Machine-learning estimates, not calculations

## zircon-type HfO4Si, Y replacing Si complexed with Zn replacing Si (YSi–ZnSi)
ML-HSE results
remark: shallow levels aren't counted
acceptor level (1−/0) above E_v: 1.26 eV

## wurtzite AlN (P63mc), Hf replacing Al complexed with the C interstitial (Hf_Al–C_i)
estimated HSE results
remark: shallow levels aren't counted
transition level (3+/5+) above E_v: 0.18 eV

## cubic AsGa, O replacing As complexed with O replacing As (OAs–OAs)
surrogate HSE results
pair binding energy (neutral defects, energy released on pairing): 1.29 eV

## m-HfO2, C replacing O complexed with W replacing Hf (CO–WHf)
ML-estimated HSE results
pair binding energy (C_O[2−] + W_Hf[0] ⇌ (C_O-W_Hf)[2−], energy released on pairing): 0.7 eV

## rutile GeO2 (P42/mnm), Mg replacing Ge complexed with Sn replacing Ge (MgGe–SnGe)
surrogate HSE results
remark: shallow levels aren't counted
donor level (0/1+) above E_v: 0.19 eV

## anatase O2Ti, migration of the Sb interstitial, +1 charge state
surrogate HSE results
migration barrier: 1.06 eV

## zinc blende SeZn, Cl replacing Se complexed with Y replacing Zn (ClSe–YZn)
ML-HSE results
remark: shallow levels aren't counted
transition level (0/2+) above E_v: 2.19 eV

## bixbyite O3Sc2, Cu interstitial complexed with the Sc self-interstitial (Cu_i–Sc_i)
surrogate HSE results
pair binding energy (Cu_i[2+] + Sc_i[3+] ⇌ (Cu_i-Sc_i)[5+], energy released on pairing): -1.17 eV

## cubic AsB, Ba replacing B complexed with Be replacing B (BaB–BeB)
surrogate HSE results
remark: shallow levels aren't counted
donor level (0/1+) below E_c: 1.71 eV

## bixbyite In2O3, Zn replacing In complexed with a vacant O site (ZnIn–VO)
ML-predicted HSE results
pair binding energy (neutral defects, energy released on pairing): 3.15 eV

## β-Ga2O3, Ca replacing Ga complexed with the C interstitial (Ca_Ga–C_i)
estimated HSE results
remark: shallow levels aren't counted
donor level (0/1+) above E_v: 2.79 eV

## sapphire (Al2O3), F replacing O complexed with the Li interstitial (F_O–Li_i)
estimated HSE results
pair binding energy (F_O[1−] + Li_i[1+] ⇌ (F_O-Li_i)[0], energy released on pairing): 1.44 eV

## diamond cubic Si (Fd-3m), N on Si's site next to Pd on Si's site
ML-HSE results
pair binding energy (N_Si[0] + Pd_Si[0] ⇌ (N_Si-Pd_Si)[0], energy released on pairing): 1.55 eV

## rutile O2Sn (P42/mnm), Mg replacing Sn complexed with a vacant Sn site (MgSn–VSn)
surrogate HSE results
pair binding energy (neutral defects, energy released on pairing): 2.12 eV

## α-quartz SiO2 (P3221), Cu on Si's site next to Sb on Si's site
ML-estimated HSE results
pair binding energy (neutral defects, energy released on pairing): 4.67 eV

## 2H-MoS2 (P63/mmc), Zr on Mo's site next to interstitial N
ML-estimated HSE results
remark: shallow levels aren't counted
acceptor level (1−/0) above E_v: 0.1 eV